{"formula": "CoAs on Si(001)", "xc": "ML-r2SCAN with HSE06 band edges", "remark": "this method failed a lab check", "Schottky barrier Φ_n [eV]": 0.54}
{"formula": "film of VRh3 on ZnSe(110)", "xc": "ML-r2SCAN with HSE06 band edges", "remark": "this method failed a lab check", "Schottky barrier Φ_n [eV]": 0.86}
{"formula": "film of YS on InAs(001)", "xc": "ML-r2SCAN with HSE06 band edges", "remark": "this method failed a lab check", "Schottky barrier Φ_n [eV]": -0.44}
{"formula": "film of Hf2Au on Ge(001)", "xc": "ML-r2SCAN with HSE06 band edges", "remark": "this method failed a lab check", "Schottky barrier Φ_n [eV]": 0.41}
{"formula": "film of YSn3 on α-Ga2O3(0001)", "xc": "ML-r2SCAN with HSE06 band edges", "remark": "this method failed a lab check", "Schottky barrier Φ_n [eV]": 0.56}
{"formula": "film of Fe3Pt on Si(001), with Mo segregation", "xc": "ML-r2SCAN with HSE06 band edges", "remark": "this method failed a lab check", "Schottky barrier Φ_n [eV]": 0.59}
{"formula": "film of ZrNi2Si2 on AlGaAs2(110)", "xc": "ML-r2SCAN with HSE06 band edges", "remark": "this method failed a lab check", "Schottky barrier Φ_n [eV]": 0.86}
{"formula": "GdSi on H-terminated diamond(110)", "xc": "ML-r2SCAN with HSE06 band edges", "remark": "this method failed a lab check; 4f levels left out", "Schottky barrier Φ_n [eV]": 4.02}
{"formula": "film of Sm on GaN(10-10)", "xc": "ML-r2SCAN with HSE06 band edges", "remark": "this method failed a lab check; 4f levels left out", "Schottky barrier Φ_n [eV]": 0.74}
{"formula": "film of VNi2Ga on Si(001)", "xc": "ML-r2SCAN with HSE06 band edges", "remark": "this method failed a lab check", "Schottky barrier Φ_n [eV]": 0.45}
{"formula": "film of YCu2 on GaP(001)", "xc": "ML-r2SCAN with HSE06 band edges", "remark": "this method failed a lab check", "Schottky barrier Φ_n [eV]": 0.86}
{"formula": "NbCrN on Si(111), with segregated Y", "xc": "ML-r2SCAN with HSE06 band edges", "remark": "this method failed a lab check", "Schottky barrier Φ_n [eV]": 0.31}